Estimated by a model fitted to DFT

Task: estimate the surrogate HSE06 result for Sb on Si's site next to Sn on Si's site in beta-Si3N4 (P63/m).
Answer: binding energy (positive if they attract) (between neutral defects) 0.05 eV